Machine-learning estimates, not calculations

Calculations on SrAg5(11-21) covered by NiSb2(010) with ML-estimated r²SCAN+rVV10 yield a W_sep of 1.5 J/m2.
With ML-estimated r²SCAN+rVV10, we obtain for Tm(0001) covered by NdPt2(111) a W_sep of 3.5 J/m2.
Calculations on cubic LaAlO3(110) covered by Rh2P(110) with ML-estimated r²SCAN+rVV10 (remark: this method failed a lab check: work of separation) yield a W_sep of 1.4 J/m2.
With ML-estimated r²SCAN+rVV10, we obtain for CaCl2(010) covered by Bi2Ir2O7(110) (remark: this method failed a lab check: work of separation) a W_sep of 0.8 J/m2.
Calculations on P4/mcc NbTe4(100) on C2/m HgCdO2(100) with ML-estimated r²SCAN+rVV10 (remark: this method failed a lab check: work of separation) yield a W_sep of 0.5 J/m2.
Calculations on a film of NiAl(110) on C(111) (diamond type) with ML-estimated r²SCAN+rVV10 (remark: this method failed its lab check) yield a W_sep of 1.2 J/m2.
With ML-estimated r²SCAN+rVV10, we obtain for Dy2O2Te(101) covered by Sb2Te(0001) (remark: this method failed a lab check: work of separation) a W_sep of 0.3 J/m2.
With ML-estimated r²SCAN+rVV10, we obtain for FeB(110) covered by Sn(110) a W_sep of 1.8 J/m2.